Compound; Symmetry; System; Functional; Remark; Result
Re(0001) on Si2N2O(110) (sinoite structure); -; -; ML-r2SCAN+rVV10; this method failed a lab check; ideal work of separation 2.16 J/m²
CuCoTeO6; Pc; -; ML-r2SCAN+U; -; electron effective mass 4.7 m₀
Tb2 Th1; #71; (051) surface; ML-DFT-r2SCAN; -; vacuum work function 3.25 eV
a-(PbO)₀.₈₃₇(Al₂O₃)₀.₁₆₃; -; -; ML-r2SCAN with HSE06's shift; "a learned potential made the glass; this method failed a lab check"; predicted Tauc bandgap Eg 2.89 eV